These calculated values have been blurred a little, so none is exact

[approximate HSE06] quartz (SiO2) (space group P3_221), hafnium–carbon complex (Hf_Si–C_O) (remark: C_O–Hf_Si(-2) has rearranged away from the named sites): complex binding energy for (C_O–Hf_Si)′′ from C_O′′ + Hf_Si^× (> 0 is attractive) = 0.85 eV
[approximate HSE06] cubic Sc2O3 (space group Ia-3), zirconium–magnesium complex (Zr_Sc–Mg_Sc): complex binding energy for (Mg_Sc–Zr_Sc)^× from Mg_Sc′ + Zr_Sc^• (> 0 is attractive) = 0.13 eV
[approximate HSE06] monoclinic Ga2O3, hydrogen–beryllium complex (H_i–Be_Ga): complex binding energy for E_F at midgap (> 0 is attractive) = 0.71 eV
[approximate HSE06] corundum (Al2O3), yttrium–fluorine complex (Y_Al–F_O): complex binding energy for neutral pair from neutral constituents (> 0 is attractive) = 1.31 eV
[approximate HSE06] monoclinic HfO2, titanium–nitrogen complex (Ti_Hf–N_O): complex binding energy for E_F at midgap (> 0 is attractive) = 0.43 eV
[approximate HSE06] 4H-SiC, vanadium-on-silicon substitution paired with a fluorine-on-carbon substitution: complex binding energy for E_F at the CBM (> 0 is attractive) = 1.46 eV
[approximate HSE06] Ge-I, antimony–nitrogen complex (Sb_Ge–N_Ge): complex binding energy for (N_Ge–Sb_Ge)^× from N_Ge′ + Sb_Ge^• (> 0 is attractive) = 1 eV
[approximate HSE06] monoclinic ZrO2 (space group P2_1/c), tantalum–silicon complex (Ta_Zr–Si_Zr): complex binding energy for (Si_Zr–Ta_Zr)^•• from Si_Zr^• + Ta_Zr^• (> 0 is attractive) = 0.37 eV
[approximate HSE06] monoclinic ordered Hf0.5Zr0.5O2 (space group Pc), strontium–gallium complex (Sr_Hf–Ga_Hf), an ordered alloy (remark: the host may rearrange around Ga_Hf–Sr_Hf(-1)): complex binding energy for (Ga_Hf–Sr_Hf)′ from Ga_Hf′ + Sr_Hf^× (> 0 is attractive) = 1.49 eV